Estimated by a model fitted to DFT

ML-predicted HSE06 predicts that a substitutional Ta impurity at the In site neighboring the O vacancy in bixbyite indium oxide has a binding energy of the complex ((Ta_In-V_O)⁴⁺ from Ta_In²⁺ + V_O²⁺, positive means attraction) of -1.39 eV.
ML-predicted HSE06 predicts that the In vacancy neighboring O in an interstitial position in zinc blende indium phosphide (F-43m) has a binding energy of the complex ((V_In-O_i)²⁻ from V_In²⁻ + O_i⁰, positive means attraction) of 0.57 eV.
estimated HSE06 gives a substitutional Ga impurity at the Cd site neighboring a substitutional Nb impurity at the Cd site in cubic cadmium telluride a binding energy of the complex (Fermi level in the middle of the gap, positive means attraction) of -0.19 eV.
ML-predicted HSE06 predicts that a substitutional Zn impurity at the Ga site neighboring a substitutional Zr impurity at the Ga site in cubic gallium arsenide has a binding energy of the complex (neutral pair from neutral constituents, positive means attraction) of 1.67 eV.
ML-predicted HSE06 gives a substitutional La impurity at the B site neighboring a substitutional Sc impurity at the B site in BN (boron nitride) (F-43m) a binding energy of the complex (Fermi level at the valence band maximum, positive means attraction) of 0.88 eV.
ML-predicted HSE06 gives a substitutional Be impurity at the Si site neighboring a substitutional S impurity at the C site in 3C-silicon carbide (F-43m) a binding energy of the complex (neutral pair from neutral constituents, positive means attraction) of 5.94 eV.
estimated HSE06 gives S on Si's site next to interstitial Li in diamond cubic Si (Fd-3m) a binding energy of the complex ((S_Si-Li_i)⁺ from S_Si⁰ + Li_i⁺, positive means attraction) of 0.69 eV.
estimated HSE06 gives the Si vacancy neighboring Na in an interstitial position in alpha-quartz silica (P3_221) a binding energy of the complex ((V_Si-Na_i)²⁻ from V_Si³⁻ + Na_i⁺, positive means attraction) of 4.91 eV.
ML-estimated HSE06 predicts that a substitutional P impurity at the O site neighboring a substitutional Zr impurity at the Al site in α-alumina has a binding energy of the complex (neutral pair from neutral constituents, positive means attraction) of 3.5 eV.
ML-HSE06 gives an aluminum divacancy in zinc blende aluminum arsenide (F-43m) a binding energy of the complex ((V_Al-V_Al)⁰ from V_Al⁰ + V_Al⁰, positive means attraction) of 0.94 eV.
ML-estimated HSE06 gives a substitutional Y impurity at the Mg site neighboring Li in an interstitial position in rock salt magnesium oxide a binding energy of the complex ((Y_Mg-Li_i)⁰ from Y_Mg⁰ + Li_i⁺ + e⁻, positive means attraction) of 0.53 eV.
surrogate HSE06 predicts that Ta on Hf's site next to interstitial C in HfZrO4 (Pc) (an ordered alloy) has a binding energy of the complex (Fermi level at the conduction band minimum, positive means attraction) of 0.11 eV.
ML-predicted HSE06 gives a substitutional F impurity at the O site neighboring a substitutional S impurity at the O site in hexagonal lanthanum oxide a binding energy of the complex ((F_O-S_O)⁺ from F_O⁺ + S_O⁰, positive means attraction) of 0.19 eV.
surrogate HSE06 predicts that C on O's site next to interstitial Cr in monoclinic HfO2 (P21/c) has a binding energy of the complex ((C_O-Cr_i)²⁻ from C_O²⁻ + Cr_i⁰, positive means attraction) of 0.9 eV.
surrogate HSE06 gives I on O's site next to interstitial F in rutile GeO2 (P42/mnm) a binding energy of the complex ((I_O-F_i)⁰ from I_O⁺ + F_i⁻, positive means attraction) of 0.89 eV.
surrogate HSE06 gives the O vacancy neighboring Be in an interstitial position in hafnon (hafnium silicate) a binding energy of the complex (neutral pair from neutral constituents, positive means attraction) of 1.54 eV.
ML-predicted HSE06 gives Sc on Ca's site next to W on Ca's site in CaF2 (Fm-3m) a binding energy of the complex (neutral pair from neutral constituents, positive means attraction) of 0.9 eV.
surrogate HSE06 gives a substitutional Si impurity neighboring Co in an interstitial position in C (carbon) (Fd-3m) a binding energy of the complex ((Si_C-Co_i)⁰ from Si_C⁰ + Co_i⁰, positive means attraction) of 0.13 eV.
surrogate HSE06 predicts that a substitutional Cd impurity at the Si site neighboring a substitutional Cl impurity at the N site in Si2N2O (disilicon dinitride oxide) (Cmc2_1) has a binding energy of the complex ((Cd_Si-Cl_N)²⁻ from Cd_Si²⁻ + Cl_N⁰, positive means attraction) of 1.05 eV.
ML-estimated HSE06 gives a substitutional Be impurity at the W site neighboring the Se vacancy in 2H-tungsten diselenide a binding energy of the complex ((Be_W-V_Se)³⁻ from Be_W³⁻ + V_Se⁰, positive means attraction) of 0.63 eV.
ML-estimated HSE06 gives a substitutional I impurity at the N site neighboring a substitutional Mn impurity at the Al site in w-aluminum nitride a binding energy of the complex ((I_N-Mn_Al)⁻ from I_N⁰ + Mn_Al⁻, positive means attraction) of 0.96 eV.
estimated HSE06 predicts that a substitutional Fe impurity at the Ga site neighboring interstitial Ga in wurtzite gallium nitride has a binding energy of the complex ((Fe_Ga-Ga_i)⁰ from Fe_Ga⁻ + Ga_i⁺, positive means attraction) of 1.95 eV.
surrogate HSE06 gives a substitutional Se impurity at the S site neighboring Cl in an interstitial position in tungstenite (tungsten disulfide) (P6_3/mmc) a binding energy of the complex (Fermi level in the middle of the gap, positive means attraction) of 0.08 eV.
ML-estimated HSE06 gives a substitutional Cl impurity at the O site neighboring Cr in an interstitial position in beta-gallium oxide a binding energy of the complex (neutral pair from neutral constituents, positive means attraction) of 0.03 eV.
estimated HSE06 gives a substitutional Cl impurity at the O site neighboring a substitutional Mo impurity at the Y site in cubic yttrium oxide (Ia-3) a binding energy of the complex ((Cl_O-Mo_Y)⁴⁺ from Cl_O⁺ + Mo_Y³⁺, positive means attraction) of -0.4 eV.
ML-estimated HSE06 predicts that a substitutional Ga impurity at the La site neighboring a substitutional Mg impurity at the Al site in rhombohedral perovskite lanthanum aluminate has a binding energy of the complex ((Ga_La-Mg_Al)²⁺ from Ga_La⁺ + Mg_Al⁺, positive means attraction) of 0.74 eV.
ML-estimated HSE06 predicts that a substitutional Cl impurity at the O site neighboring a substitutional Se impurity at the O site in wurtzite zinc oxide has a binding energy of the complex (neutral pair from neutral constituents, positive means attraction) of -0.04 eV.
surrogate HSE06 predicts that Zr on the O site neighboring Ni in an interstitial position in monoclinic zirconia (P2_1/c) has a binding energy of the complex (Fermi level in the middle of the gap, positive means attraction) of 0.24 eV.
ML-predicted HSE06 predicts that a substitutional Ga impurity at the Sn site neighboring a substitutional Se impurity at the O site in rutile tin dioxide has a binding energy of the complex ((Ga_Sn-Se_O)⁻ from Ga_Sn⁻ + Se_O⁰, positive means attraction) of 0.47 eV.
surrogate HSE06 predicts that a substitutional Nb impurity at the Be site neighboring Na in an interstitial position in wurtzite beryllium oxide (P6_3mc) has a binding energy of the complex ((Nb_Be-Na_i)⁴⁺ from Nb_Be³⁺ + Na_i⁺, positive means attraction) of -1.91 eV.
surrogate HSE06 gives a substitutional Sb impurity at the Mo site neighboring C in an interstitial position in 2H-molybdenum disulfide (P6_3/mmc) a binding energy of the complex (Fermi level at the valence band maximum, positive means attraction) of 1.29 eV.
surrogate HSE06 predicts that Cd on Sn's site next to interstitial H in alpha-SnO (P4/nmm) has a binding energy of the complex (neutral pair from neutral constituents, positive means attraction) of 0.61 eV.